{"compound": "Cu3 Fe1 Nb12", "space_group": "Pmmm", "method": "ML-r2SCAN", "cohesive energy [eV/atom]": 5.81}
{"compound": "Pb3Ru8O16", "space_group": "P-4", "method": "ML-r2SCAN", "cohesive energy [eV/atom]": 4.97}
{"compound": "rubidium dichromate", "space_group": "P3m1", "method": "ML-r2SCAN", "cohesive energy [eV/atom]": 4.59}
{"compound": "Al2 Ni3 Zn3", "space_group": "P6̄2m", "method": "ML-r2SCAN", "cohesive energy [eV/atom]": 3.51}
{"compound": "Be4 O15 Rb1 Sr6", "space_group": "Im3̄m", "method": "ML-r2SCAN", "cohesive energy [eV/atom]": 5.02}
{"compound": "La2 Ru1 Si2 Ta1", "space_group": "P4̄m2", "method": "ML-r2SCAN", "cohesive energy [eV/atom]": 5.93}
{"compound": "Ag1 Cd1 I3", "space_group": "R3̄", "method": "ML-r2SCAN", "cohesive energy [eV/atom]": 2.07}
{"compound": "cadmium selenide", "space_group": "Pmmn", "method": "ML-r²SCAN+rVV10", "cohesive energy [eV/atom]": 2.63}
{"compound": "Sr2HgSbP", "space_group": "I4122", "method": "ML-r²SCAN+rVV10", "cohesive energy [eV/atom]": 3.15}
{"compound": "Dy1 H1 S4 Th1", "space_group": "P2₁/c", "method": "ML-r²SCAN+rVV10", "cohesive energy [eV/atom]": 5.48}
{"compound": "Ir2VO4", "space_group": "P-3", "method": "ML-r²SCAN+rVV10", "cohesive energy [eV/atom]": 5.94}
{"compound": "Al1 Pt9 Zn17", "space_group": "R3m", "method": "ML-r2SCAN", "cohesive energy [eV/atom]": 3.41}
{"compound": "Be1 N2 Ti1", "space_group": "I4̄2d", "method": "ML-r²SCAN+rVV10", "cohesive energy [eV/atom]": 6.05}
{"compound": "Co2 Pt1 Rh1 Sc4", "space_group": "R3̄m", "method": "ML-r2SCAN", "cohesive energy [eV/atom]": 5.45}
{"compound": "Ga2 Pt3 Si1", "space_group": "P1", "method": "ML-r2SCAN", "cohesive energy [eV/atom]": 5.22}
{"compound": "Hf1 Rh2 Zn1", "space_group": "P6₃/mmc", "method": "ML-r2SCAN", "cohesive energy [eV/atom]": 5.43}